# Approximate values from a learned model

ML-DFT-r2SCAN predicts that amorphous SiO2/HfO2 with an oxide layer of 75% Al and 25% Ta (remark: a learned potential made the glass; this method failed a lab check; the HfO2 is largely crystalline) has a threshold voltage shift of 0.15 V.

ML-DFT-r2SCAN gives amorphous SiO2/HfO2 with an oxide layer of Pa (remark: a learned potential made the glass; this method failed a lab check; the HfO2 is largely crystalline) a threshold voltage shift of -0.21 V.

ML-DFT-r2SCAN predicts that (B,Nd)Ox-inserted amorphous SiO2/HfO2 (inserted cations: 75% B, 25% Nd) (remark: a learned potential made the glass; this method failed a lab check; the HfO2 is largely crystalline) has a threshold voltage shift of -0.31 V.

ML-DFT-r2SCAN predicts that (La,Be)Ox-inserted amorphous SiO2/HfO2 (inserted cations: 75% La, 25% Be) (remark: a learned potential made the glass; this method failed a lab check; the HfO2 is largely crystalline) has a threshold voltage shift of -0.51 V.